Estimates, from a fitted model

# ML-estimated Debye θ [K]; ML-estimated melting point [kelvins]; ML-estimated total thermal conductivity [W/(m K)]
Al2(MnSi)3 = 579 1396 4.68
BaSbPd0.2Pt0.8 = 191 1454 10.0
Mn6CoTe2 = 278 1311 3.05
BaMg(SiO3)2 = 475 1675 2.54
TmCe2 = 138 1053 8.6
CuCo2SiTe6 = 221 979 3.18
NbSiS2 = 384 1417 15.4
Cr2BS = 629 1761 12.1